These calculated values have been blurred a little, so none is exact

1. orthorhombic disilicon dinitride oxide, Cr hopping between interstitial positions, charge state +1, unpaired electrons: 5: approximate HSE06 hybrid DFT migration barrier Em in the [0 0 1] direction 0.28 eV
2. ferroelectric orthorhombic hafnia, C-for-O substitution complexed with a C-for-O substitution (C_O–C_O): approximate HSE06 hybrid DFT (remark: a level of C_O–C_O may be missing) binding energy Eb ((C_O-C_O)⁴⁻ formed from C_O²⁻ + C_O²⁻, positive = bound) -0.56 eV